# Approximate values from a learned model for materials that may not exist (not simulated directly)

crystal & functional & remark & work of separation W_sep without relaxation [J/m^2] \\
\hline
crystalline Au3Mo on amorphous HfO2 with 7 O/nm² between them & ML-r²SCAN & a learned potential made the glass & 2.8 \\